Estimates, from a fitted model

Columns: ML-estimated Debye temperature [kelvin]; ML-estimated bulk modulus [GPa]; ML-estimated thermal conductivity κ [W/m·K]
NiPtO2 364 221 74
S2O7Sm2 386 86 2.71
Ba2B4Rh4S5 340 106 8.3
CoSbTe 332 99 5.4
TlH3 159 19.0 3.28
Al7Rb3Ce 247 33.2 9.9
Li0.88Nb3O2.3N1.7 442 200 15.8
Al4.5Ga0.5Sb3Te3 231 41.0 3.48
Re2Sc3P3 402 162 9.9
Mn2.15Ir4.92Pd0.08B2 300 263 11.7
SrCaEuP2 277 43.3 2.35
Sn0.92In0.08O2 527 206 39.7
Ni2Fe3H 413 167 35.2
LaSi3Fe 444 107 17.0
Mn2.15Ir3Rh2B2 304 246 11.3
Ca4LiTe2P7 320 49.8 1.69
Ti3Al0.73Ga0.27 469 109 6.8
Pt5ZrO 266 243 8.5
Tm3Ca4Sn4 248 52 4.28
SnAg2MgS2Se2 (P3221) 197 45.5 0.57
CaSc2Rh (Pnma) 256 60 22.8
LaZnBN (P4/nmm) 408 116 13.5
Sr2CuTe0.55W0.45O6 (I4/m) 394 132 2.26
IrNi 389 275 79
W11Pb3C8 355 228 25.0
Gd2CoAu8 176 130 22.0
CeCu0.194Au0.776As2 237 84 2.30
CdTiSb2Ni2 299 99 3.02
MgReSi 368 139 8.4
PbFeSb 208 63 6.3
ZrPr3Sb5 235 70 8.6
Al0.21In0.8Fe0.495Ni0.495 (Pm-3m) 288 117 17.4